Task: estimate the ML-r²SCAN result for CuGePSe (R3m, rhombohedral).
Answer: ε_2 at 0.75 eV excluding the intraband (Drude) term 5.3